These calculated values have been blurred a little, so none is exact

4H-SiC, first-neighbour pair formed by Sc on the Si sublattice and one Cl atom in place of a host C atom
functional: approximate HSE06
pair binding energy at total charge -2: 0.93 eV

m-HfO2, nearest-neighbor pair of a vacant O site and an In_Hf substitution
functional: approximate HSE06
binding energy at E_F = mid-gap: 0.78 eV

InGaZnO4 (P2/m), Mg_Zn-Si_Ga pair, an ordered alloy
functional: approximate HSE06
binding energy for all-neutral constituents: 0.64 eV

monoclinic ZrO2 (P21/c), Ta at a Zr site beside Mg substituting for Zr
functional: approximate HSE06
binding energy associated with Mg_Zr(-2) + Ta_Zr(+1) → Mg_Zr–Ta_Zr(-1): 0.73 eV

β-Ga2O3, Li on Ga's site next to interstitial Li
functional: approximate HSE06
energy gain upon Li_Ga(0) + Li_i(+1) → Li_Ga–Li_i(+1): 0.83 eV

argutite (GeO2), nearest-neighbor pair of the O vacancy and an Al_Ge substitution
functional: approximate HSE06
binding energy with pair and constituents neutral: 2.43 eV

wurtzite GaN (P63mc), first-neighbour pair formed by a single C atom replacing Ga and a single C atom replacing Ga
functional: approximate HSE06
binding energy with the Fermi level at mid-gap: 0.87 eV

zinc-blende GaAs, beryllium at a gallium site paired with indium replacing a gallium atom
functional: approximate HSE06
binding energy with the Fermi level at mid-gap: 0.15 eV